Estimates, from a fitted model

Each compound, then its ML-estimated direct gap [eV]
Rb2PtN2: 1.74
Ga₃S₃As: 2.41
CrGeSe₃: 1.59
Ti₆LaN₉: 1.27
KB₅.₆₁₃₃O₀.₀₅₆₇: 1.43
BiCuS₂O₈: 2.75
CsMn0.25V0.75Bi: 0.39
LaAgO₂: 4.26
Rb₆MnP₂Pd₃O₁₂: 2.58
Sn₄CoP₄: 0.82
GaMgKSe₃ (Cmcm, No. 63): 3.21
MnSbO₃: 2.60
Ge₀.₅Sn₀.₅Se: 0.99
CuBiLa₂O₅: 2.44
Sn₀.₀₇Ge₀.₉₃: 0.61
Sn₀.₈In₀.₂S: 1.46
Ag₃InS₃ (P2₁2₁2₁, No. 19): 1.56
Sr2P2Se5: 2.23
PbPdSe₂S₆: 1.68
CoGe₃As₃: 0.58
GaAs₂I₉ (Pbca, No. 61): 2.02
PdSe₁.₈₅Te₀.₁₅: 0.87
Cu17Ge2Se13: 0.95
Al4NaNdSe8: 2.99